These calculated values have been blurred a little, so none is exact.

In this work, the impurity segregation energy from the bulk for the P_Si point defect in layer 1 of Si0.5Ge0.5/a-Ti0.33(Si,Ge)0.67 interface sample 4 (site 3, coordination environment: 2 Ti, 2 Ge, 2 Si) at the approximate r2SCAN (VASP, relaxed, force limit: 0.01) level is about -0.4 eV.
Approximate HSE06 + spin-orbit coupling predicts the CBO (ZnTe relative to Hg0.125Zn0.875Te) for the interface of Hg0.125Zn0.875Te with ZnTe (substrate: ZnTe(001)) to be about 0.45 eV.
[approximate r2SCAN+rVV10 with HSE06 band edges] The CBO (CuCrO2 relative to GaAs) for R-3m CuCrO2(01-12) on F-43m GaAs(110) is 0.74 eV.
In approximate r²SCAN, the energy barrier for three-dimensional migration associated with Co migration by the interstitial mechanism in CdTe (F-43m, zinc-blende, charge +1, unpaired electrons: 2) (remark: The search reached its limit of time before it had tried every likely hop, so a lower path is likelier than usual) is 0.2 eV.
For the binding energy of the complex ((N_O-Cu_i)^-2 formed from N_O^-1 + Cu_i^-1, positive if bound) of N on O's site next to interstitial Cu in alpha-Al2O3 (R-3c) (remark: the host may rearrange around N_O–Cu_i(-2); the host may rearrange around Cu_i(-1)), approximate HSE06 yields 0.29 eV.
The predicted interfacial segregation energy relative to bulk Si0.5Ge0.5 for Li as an interstitial at the interface of Si0.5Ge0.5 on Ge(001) (1.55×10¹⁴ per cm²) (remark: the alloy is an ordered stand-in), using approximate r²SCAN, is 0.14 eV.
Within approximate r2SCAN (VASP, unrelaxed, k points: 4, spin orbit: False), the electron barrier height shift for Sn for Ge in plane 2 (site 4, with 2 Ge and 2 Si as neighbours) at a contact of amorphous Ni0.50(Si,Ge)0.50 on Si0.5Ge0.5, sample 2 comes to -0.02 eV.
For reference, the approximate HSE06 binding energy of the complex ((F_i-H_i)^+1 formed from F_i^0 + H_i^+1, positive if bound) for interstitial F next to interstitial H in α-quartz SiO2 (P3221) (remark: F_i can rearrange into a lower defect) is about 0.37 eV.
We consider substitutional Al on the Hf site neighboring substitutional Al on the Zr site in HZO (Pc, ordered arrangement of the alloy atoms) (remark: the host may rearrange around Al_Hf–Al_Zr(0)), for which the approximate r²SCAN binding energy of the complex ((Al_Hf-Al_Zr)^0 formed from Al_Hf^0 + Al_Zr^0, positive if bound) is about 0.95 eV.
The entry for As in Au at 500 K records the approximate r²SCAN GB segregation energy at the energetically preferred site as about -0.6 eV.
Checked the approximate PBE0 (0/−1) thermodynamic transition level above the valence band edge for substitutional Sc on the Hf site neighboring substitutional Ti on the Hf site in monoclinic hafnium oxide and got 1.12 eV.
Note on Sn incorporated on Ge or Si sites at the boundary between the Ge layer and the underlying Si(111) (1.95×10¹⁴/cm²): interfacial segregation energy (Si bulk reference) with approximate r²SCAN is about 0.0 eV.
If approximate r²SCAN is used for amorphous ZrO2 with a crystalline Zr3Ta metal gate, with 4.5 interfacial O atoms per nm² (remark: a learned potential made the glass), the resulting unrelaxed work of separation is 3.85 J/m².
At the approximate r2SCAN+rVV10 level, the W_sep for C2/m Hf2Te(001) on P63/mmc Be(10-10) is 2.0 J/m².
For P2O5(100) (Pnma) with a GeO2(10-11) (P3_121) overlayer, approximate r2SCAN+rVV10 gives the W_sep as 1.0 J/m².
The table lists the approximate HSE06 metastable (0/−1) thermodynamic transition level below the conduction band edge for substitutional Mg on the Al site neighboring H in an interstitial position in corundum (alumina) as about 1.21 eV.
The approximate r²SCAN value of the (+1/0) thermodynamic transition level above the valence band edge for As on a lattice site neighboring P on a lattice site in alpha-germanium is 0.84 eV.
For Nb-vacancy-assisted migration of Nb-site Si in bcc niobium, we find the approximate r²SCAN monovacancy formation energy to be 2.51 eV.
